Surrogate-model predictions

V2B3 (010)/palladium diarsenide (110) stack by ML-estimated r²SCAN+rVV10 => work of separation 3.4 J/m²